Machine-learning estimates, not calculations

* Rh(111) on GeO2(101) (rutile structure): ML-estimated r2SCAN+rVV10 (remark: this method failed a lab check: a work of adhesion's change between two substrates) interfacial cleavage energy 1.68 J/m²
* orthorhombic Nb<sub>2</sub>C(100)/bcc Mo(110) stack: ML-estimated r2SCAN+rVV10 work of separation (WoS) 3.81 J/m²
* orthorhombic Cu<sub>2</sub>GeTe<sub>3</sub>(121)/CsCl-type ThTe(111) stack: ML-estimated r2SCAN+rVV10 work of separation (WoS) 2.74 J/m²
* CuZn(110) on VB(111) (CrB structure): ML-estimated r2SCAN+rVV10 (remark: this method has passed no lab check, and failed one on pairs that react) interfacial cleavage energy 3.41 J/m²
* hexagonal Re(10-10)/rhombohedral Al<sub>2</sub>O<sub>3</sub>(01-12) stack: ML-estimated r2SCAN+rVV10 (remark: this method failed a lab check: work of separation) work of separation (WoS) 1.59 J/m²
* fcc Pt(111)/cubic LaH<sub>2</sub>(111) stack: ML-estimated r2SCAN+rVV10 work of separation (WoS) 3.66 J/m²
* ZrSi2-type HfGe<sub>2</sub>(010)/orthorhombic PtO<sub>2</sub>(100) stack: ML-estimated r2SCAN+rVV10 (remark: this method failed a lab check: work of separation) work of separation (WoS) 4.83 J/m²
* hexagonal TaB<sub>2</sub>(0001)/bcc Mo(111) stack: ML-estimated r2SCAN+rVV10 work of separation (WoS) 4.99 J/m²
* Fm-3m Al(111) on F-43m BN(110): ML-estimated r2SCAN+rVV10 (remark: this method failed a lab check: work of separation) work of separation (WoS) 1.16 J/m²
* P21/m Ir4Si5(001) on R-3m PtCoO2(0001): ML-estimated r2SCAN+rVV10 work of separation (WoS) 5.74 J/m²
* orthorhombic CrB(010)/A15 Cr<sub>3</sub>Si(100) stack: ML-estimated r2SCAN+rVV10 work of separation (WoS) 5.25 J/m²
* CsCl-type PrHg(111)/bcc Mo(111) stack: ML-estimated r2SCAN+rVV10 work of separation (WoS) 3.18 J/m²